Estimated by a model fitted to DFT

We ran ML-r2SCAN+rVV10 on Pnma Cr3C2(100) on top of Fm-3m Rh(100) and found that its work of separation is 5.08 J/m2.